Estimates for ideal, clean interfaces

ML-estimated r2SCAN+rVV10 gives Im-3m Ir3Ge7(110) on P63/mmc AgAlO2(10-10) (remark: this method failed a lab check: work of separation) a work of separation of 1.17 J/m².

ML-estimated r2SCAN+rVV10 gives the molybdenum dioxide (100)–bismuth(0001) interface (remark: this method has passed no lab check, and failed one on pairs that react) a work of separation of 0.57 J/m².

ML-estimated r2SCAN+rVV10 predicts that P63mc ZnO(11-20) on Pnma LaScO3(001) has a work of separation of 1.57 J/m².

ML-estimated r2SCAN+rVV10 predicts that magnesium germanium phosphide (110) on a SiGe(110) substrate has a work of separation of 2.33 J/m².

ML-estimated r2SCAN+rVV10 predicts that Fd-3m LaRu2(111) on Im-3m Cr(100) has a work of separation of 2.69 J/m².

ML-estimated r2SCAN+rVV10 gives tungsten monoboride (001) on a PtIn2(110) substrate a work of separation of 2.5 J/m².

ML-estimated r2SCAN+rVV10 predicts that tetragonal zirconia(100) on a hafnium trisulfide (001) substrate has a work of separation of 0.62 J/m².

ML-estimated r2SCAN+rVV10 predicts that ruthenium aluminide (100) on a cubic tantalum nitride (100) substrate has a work of separation of 6.27 J/m².

ML-estimated r2SCAN+rVV10 gives ZrPtGe(100) on a ZrW2(100) substrate a work of separation of 4.2 J/m².

ML-estimated r2SCAN+rVV10 predicts that Cu3Al(001) on an AlGaN2(110) [wurtzite (10-10)] substrate (remark: this method failed a lab check: work of separation) has a work of separation of 2.22 J/m².

ML-estimated r2SCAN+rVV10 gives P63/mmc Zr2InN(0001) on Cmcm TlI(111) (remark: this method failed a lab check: work of separation) a work of separation of 1.31 J/m².

ML-estimated r2SCAN+rVV10 gives C-type praseodymium(III) oxide (100) on a Ba2ZrS4(001) substrate a work of separation of 0.9 J/m².